Estimated by a model fitted to DFT

Task: estimate the estimated r²SCAN+rVV10 result for Ti$_3$AlC$_2$(0001) covered by ZrB$_2$(0001).
Answer: work of separation W$_{sep}$ 8.59 J m-2

Task: estimate the estimated r²SCAN+rVV10 result for P4/nmm SrHBr(001) on I-42d AgGaSe2(101).
Answer: work of separation W$_{sep}$ 0.2 J m-2

Task: estimate the estimated r²SCAN+rVV10 result for BaBiO$_3$(10$\bar{1}$) covered by Ni$_3$Se$_2$(01$\bar{1}$2) (remark: this method failed a lab check: work of separation).
Answer: work of separation W$_{sep}$ 1.2 J m-2

Task: estimate the estimated r²SCAN+rVV10 result for K$_2$PtS$_2$(011) covered by Co$_2$Al$_9$(011) (remark: this method failed a lab check: work of separation).
Answer: work of separation W$_{sep}$ 0.71 J m-2

Task: estimate the estimated r²SCAN+rVV10 result for CdO(100) covered by YZn(100) (remark: this method failed a lab check: work of separation).
Answer: work of separation W$_{sep}$ 3.81 J m-2

Task: estimate the estimated r²SCAN+rVV10 result for Li(110) covered by Sc$_2$C(10$\bar{1}$0).
Answer: work of separation W$_{sep}$ 1.45 J m-2

Q: What does estimated r²SCAN+rVV10 give for Cmcm Nb2B3(010) on Pbam Bi2Al4O9(100) (remark: this method failed a lab check: work of separation)?
A: The work of separation W$_{sep}$ is 0.58 J m-2.

Q: What does estimated r²SCAN+rVV10 give for P63/mmc Na3Sb(0001) on P21 Te2O5(001)?
A: The work of separation W$_{sep}$ is 1.57 J m-2.

Task: estimate the estimated r²SCAN+rVV10 result for hexagonal Co(10$\bar{1}$0) covered by ZrRh$_3$(100).
Answer: work of separation W$_{sep}$ 4.32 J m-2

Task: estimate the estimated r²SCAN+rVV10 result for PrOI(001) covered by Mg(0001) (remark: this method failed a lab check: work of separation).
Answer: work of separation W$_{sep}$ 0.16 J m-2

Q: What does estimated r²SCAN+rVV10 give for YZn(110) covered by Ni$_3$P(100)?
A: The work of separation W$_{sep}$ is 3.48 J m-2.

Task: estimate the estimated r²SCAN+rVV10 result for MgWO$_4$(010) covered by BaAg$_5$(11$\bar{2}$1) (remark: this method failed a lab check: work of separation).
Answer: work of separation W$_{sep}$ 0.61 J m-2

Q: What does estimated r²SCAN+rVV10 give for Pmn21 Te2SO7(110) on P42/mnm GeO2(100)?
A: The work of separation W$_{sep}$ is 0.49 J m-2.

Task: estimate the estimated r²SCAN+rVV10 result for SnSe$_2$(0001) covered by GaAs(111)B.
Answer: work of separation W$_{sep}$ 0.44 J m-2

Task: estimate the estimated r²SCAN+rVV10 result for Ga$_2$Se$_3$(010) covered by Na$_2$S(111).
Answer: work of separation W$_{sep}$ 0.53 J m-2

Q: What does estimated r²SCAN+rVV10 give for Pm-3m TaIr3(111) on I4/mcm TiSb2(112)?
A: The work of separation W$_{sep}$ is 3.23 J m-2.

Q: What does estimated r²SCAN+rVV10 give for RuSi(110) (caesium chloride structure) with a V(110) overlayer (remark: this method has passed no lab check, and failed one on pairs that react)?
A: The work of separation W$_{sep}$ is 4.65 J m-2.

Q: What does estimated r²SCAN+rVV10 give for Hg$_3$S$_2$Cl$_2$(100) covered by TiW(100) [bcc (100)] (remark: this method failed a lab check: work of separation)?
A: The work of separation W$_{sep}$ is 3.69 J m-2.

Task: estimate the estimated r²SCAN+rVV10 result for Pt(001) on V2O5(001) (shcherbinaite structure) (remark: this method failed a lab check: a work of adhesion's change between two substrates).
Answer: work of separation W$_{sep}$ 0.81 J m-2

Task: estimate the estimated r²SCAN+rVV10 result for BeS(100) covered by CaSO$_4$(010).
Answer: work of separation W$_{sep}$ 0.71 J m-2

Q: What does estimated r²SCAN+rVV10 give for P21/c ZnAs2(100) on F-43m ZnS(110)?
A: The work of separation W$_{sep}$ is 0.33 J m-2.

Q: What does estimated r²SCAN+rVV10 give for ZrSi(111) (FeB structure) with a CuZn(110) overlayer (remark: this method has passed no lab check, and failed one on pairs that react)?
A: The work of separation W$_{sep}$ is 2.68 J m-2.

Q: What does estimated r²SCAN+rVV10 give for Co$_2$Si(001) covered by tetragonal MoO$_2$(101)?
A: The work of separation W$_{sep}$ is 2.44 J m-2.

Task: estimate the estimated r²SCAN+rVV10 result for Ca(111) on YPO4(100) (zircon structure) (remark: this method failed a lab check: a work of adhesion's change between two substrates).
Answer: work of separation W$_{sep}$ 1.06 J m-2

Task: estimate the estimated r²SCAN+rVV10 result for CaZn$_2$P$_2$(10$\bar{1}$1) covered by Ta$_2$B(101) (remark: this method failed a lab check: work of separation).
Answer: work of separation W$_{sep}$ 2.68 J m-2

Q: What does estimated r²SCAN+rVV10 give for P-6m2 WC(10-10) on P21/c XeF4(10-2) (remark: this method failed a lab check: work of separation)?
A: The work of separation W$_{sep}$ is 0.93 J m-2.

Q: What does estimated r²SCAN+rVV10 give for Cmcm TaB(001) on C2/c Cu6Sn5(110)?
A: The work of separation W$_{sep}$ is 3.15 J m-2.

Q: What does estimated r²SCAN+rVV10 give for Be(10$\bar{1}$1) covered by PtSn(10$\bar{1}$0)?
A: The work of separation W$_{sep}$ is 1.96 J m-2.